Approximate values from a learned model for known or invented materials (not first-principles results).

Calculations on a Bi2O3(1 0 0) slab in P42/m with ML-r²SCAN yield an ionization energy of 5.21 eV.